Machine-learning estimates, not calculations

With ML-HSE06, we obtain for P on O's site next to interstitial Cl in sapphire (Al2O3) (remark: shallow levels aren't counted) a transition level above valence band (0/-1) of 4.61 eV.
With estimated HSE06, we obtain for Be on Si's site next to P on Si's site in alpha-quartz SiO2 [P3221] (remark: shallow levels aren't counted) a +1/0 thermodynamic level (from VBM) of 1.08 eV.